All values below are estimates from a machine-learned model of what the named method would give, not calculations or measurements. Some random noise has been added.

For a Cr_i-Pt_Si pair in quartz (SiO2) (P3221, No. 154), the binding energy (neutral defects, isolated defects minus complex) at the surrogate HSE06 level of theory is about 8.4 eV.
The surrogate HSE06 value of the binding energy for a defect pair in single-layer WS2 with antimony at a site normally held by S next to the nickel adatom (remark: all defects neutral) is 1.72 eV.
The surrogate HSE06 data give the binding energy (positive if they attract) (between neutral defects) for Mg_B-Scᵢ in cubic BAs (F-43m, no. 216) as about 3.0 eV.
Going by surrogate HSE06, the complex binding energy (> 0 is attractive) for neutral defects for the Nb-C pair (Nb_Si–C_i) in zircon-type hafnium(IV) silicate should be 4.28 eV.
The surrogate HSE06 result for the association energy for neutral defects (positive means attraction) of the N_O-Bi_O complex in dicopper oxide (Pn3̄m) is 0.26 eV.
At the surrogate HSE06 level, the binding energy (neutral pair from neutral constituents, energy released on pairing) for the nickel–aluminum complex (Ni<sub>i</sub>–Al<sub>i</sub>) in α-quartz germanium dioxide is about 0.6 eV.
If surrogate HSE06 is used for a vacancy–Zr defect pair (VZn–ZrZn) in ZnTe, the resulting complex binding energy (neutral pair from neutral constituents, > 0 is attractive) is 2.55 eV.
For a defect pair of a vacant O site and a vanadium interstitial in theta-Al2O3, surrogate HSE06 gives the E_bind (positive means attraction) for neutral defects as 3.3 eV.
In this work, the E_b (energy cost of separating the pair) for neutral defects for a missing O atom next to Ti-site Pd in rutile TiO2 at the surrogate HSE06 level is 3.5 eV.
Next is the Mg–Al complex (Mg_In–Al_i) in bixbyite In2O3 (Ia-3), where surrogate HSE06 puts the binding energy of the complex (positive means attraction) for neutral defects at about 3.8 eV.
Applied to Be on Ga's site next to interstitial Sc in β-Ga2O3 (C2/m), surrogate HSE06 gives the binding energy (positive if they attract) (between neutral defects) as about 4.8 eV.
The surrogate HSE06 value of the complex binding energy (sum of the two neutral formation energies minus that of the neutral pair) for single-layer MoTe2 containing an extra palladium atom on the monolayer and one antimony atom in place of a host Mo atom as nearest neighbours is 2.3 eV.
The entry for interstitial Cu next to interstitial Zn in HfSiO4 (I41/amd) records the surrogate HSE06 binding energy E_b (positive means attraction) for neutral defects as about 0.0 eV.
The surrogate HSE06 prediction for the pair binding energy (energy of the isolated neutral defects minus that of the neutral pair) of an empty Se lattice site and a single sodium adatom side by side in single-layer WSe2 is 1.78 eV.
Applied to the vacancy-La pair (v<sub>As</sub>–La<sub>Ga</sub>) in cubic gallium arsenide, surrogate HSE06 gives the binding energy (positive if they attract) (between neutral defects) as 1.74 eV.
Modelling the complex formed by Pt in an interstitial position and Hf in an interstitial position (Pt_{i}–Hf_{i}) in molybdenite (moly disulfide) (P6_3/mmc) with surrogate HSE06, one finds that the pair binding energy (neutral pair from neutral constituents, energy released on pairing) is 0.60 eV.
For a Fe<sub>W</sub>-V<sub>W</sub> pair in 2H-tungsten diselenide, the binding energy E<sub>b</sub> for neutral pair from neutral constituents (energy released on pairing) at the surrogate HSE06 level of theory is 0.47 eV.
